Estimates, from a fitted model

# ML-estimated bulk modulus K [GPa]; ML-estimated thermal conductivity [W/m·K]
SrTaF7, 46.7 1.5
La0.9Ca0.1MnO3, 137 6.3
GdSn5, 55 19
Rb2MoO3, 42.0 2.1
Bi7Ir3, 105 2.4
Cd2TeO, 60 1.7
ZrZn0.8896Ni0.0774, 106 14
LaIn0.6Al0.4O3, 161 3.3
MgSiCl6, 17.7 1.6
CuIS2, 30.5 2.1
Zn0.28Be0.72Te, 59 14
GdRb, 8.7 5.3
TiBe4Se, 119 16
Sr2Y2Ga (space group C2/c), 29.1 2.0
Zn(CO)2, 61 3.4
hexagonal Nb2P0.3As0.7C (space group #194), 220 27
YbSr2NO6, 100 2.3
Ca0.6Sr0.4Co1.9As2, 62 13
Ta2InC, 206 30
Ge0.58Sn0.42O2, 213 34
K1.05Na0.95MgC2O6, 56 2.3
Cr2Sb (space group P-31m), 94 8
Cs6Nb3Zn3Si2F35, 22.4 0.79
hexagonal Sr2CdSb2 (space group #194), 37.5 1.0
Sb0.15P0.85, 32.8 7.2
Na2N, 30.5 4.5
CaNb6, 133 20
K2W4O13, 97 3.3
Na0.98Fe0.7Co0.3O2, 131 4.9
Ba3BeIrO6, 104 1.9
Sb2ScF5, 36.0 11
SrI0.9Br0.1F, 32.1 1.3